ML-r²SCAN predicts that BaAl2Ge2O8 feldspar has a low-frequency dielectric constant of 7.9.
ML-r²SCAN and r²SCAN+rVV10 predicts that Bi4Se3S3 (space group P21/m, no. 11) has a low-frequency dielectric constant of 69.
ML-r²SCAN gives SrAl2Ti2O8 (space group I41cd) a low-frequency dielectric constant of 21.3.
ML-r²SCAN predicts that neodymium palladium oxide (Nd2Pd2O5) (space group P42/m, no. 84) has a low-frequency dielectric constant of 16.5.
ML-r²SCAN predicts that pyrochlore Sm2Zr2O7 has a low-frequency dielectric constant of 35.7.
ML-r²SCAN predicts that bismuth titanium oxide (Bi2TiO5) (space group P4mm, no. 99) has a low-frequency dielectric constant of 41.8.
ML-r²SCAN predicts that K2NaCo(CN)6 (space group C2, no. 5) has a low-frequency dielectric constant of 4.91.
ML-r²SCAN gives BaFe2Sb2O7 (space group R32) a low-frequency dielectric constant of 10.3.
ML-r²SCAN predicts that CsK3N11O (space group Pc, no. 7) has a low-frequency dielectric constant of 5.75.
ML-r²SCAN and r²SCAN+rVV10 predicts that GaAlGeSiSe2 (space group R-3m, no. 166) has a low-frequency dielectric constant of 9.9.
ML-r²SCAN predicts that CuCdAlS3 (space group Cm) has a low-frequency dielectric constant of 8.8.
ML-r²SCAN gives BaSr3Sn2B2RuO13 (space group R-3c, no. 167) a low-frequency dielectric constant of 15.1.
ML-r²SCAN+rVV10 gives LiNaHgI4 (space group I-4) a low-frequency dielectric constant of 7.4.
ML-r²SCAN predicts that lanthanum zinc arsenide (LaZn3As3) (space group Ama2, no. 40) has a low-frequency dielectric constant of 26.1.
ML-HSE predicts that NaAlOS (space group Pmc21, no. 26) has a low-frequency dielectric constant of 6.34.
ML-r²SCAN+U+rVV10 and HSE06 gives ScCrSb4F21 (space group R-3, no. 148) a low-frequency dielectric constant of 7.8.
ML-r²SCAN predicts that Ca2INbO6 (space group P21/c, no. 14) has a low-frequency dielectric constant of 31.7.
ML-r²SCAN predicts that lanthanum niobium oxide (LaNbO4) (space group I41/amd, no. 141) has a low-frequency dielectric constant of 11.5.
ML-r²SCANh gives dysprosium cobalt aluminum sulfide (Dy3CoAlS7) (space group P63, no. 173) a low-frequency dielectric constant of 15.4.
ML-r²SCAN predicts that Sr6MgGa7IrO20 (space group P-1, no. 2) has a low-frequency dielectric constant of 12.2.
ML-r²SCAN gives BeB2O4 (space group Pc) a low-frequency dielectric constant of 6.40.
ML-r²SCAN gives Sr3Ta2Si2N8 (space group Pca21, no. 29) a low-frequency dielectric constant of 14.6.
ML-r²SCAN+U and HSE06 predicts that BaSb3(AsO4)3 (space group Imma) has a low-frequency dielectric constant of 15.4.
ML-r²SCAN gives KZn(AlH4)3 (space group R3) a low-frequency dielectric constant of 5.79.
ML-r²SCAN predicts that CoPN2 (space group Pna21, no. 33) has a low-frequency dielectric constant of 12.5.
ML-r²SCAN gives Na3TaSe4 (space group I-43m) a low-frequency dielectric constant of 12.1.
ML-r²SCAN predicts that magnesium gallium oxide (MgGa2O4) (space group P3m1, no. 156) has a low-frequency dielectric constant of 10.3.
ML-r²SCANh predicts that Mg3Hf4Co4Cu3Sb7 (space group R3, no. 146) has a low-frequency dielectric constant of 26.5.
ML-HSE predicts that V2In6Ge3Bi2O23 (space group C2/c, no. 15) has a low-frequency dielectric constant of 20.9.
ML-r²SCAN+U and HSE06 gives GeMoO4 (space group P21212, no. 18) a low-frequency dielectric constant of 18.1.
ML-r²SCAN+U, with HSE06's ε∞ predicts that Sr3MgTi5O14 (space group P-43m) has a low-frequency dielectric constant of 114.
ML-r²SCAN+U and HSE06 predicts that K3V8Fe3Ag6O27 (space group P321, no. 150) has a low-frequency dielectric constant of 11.0.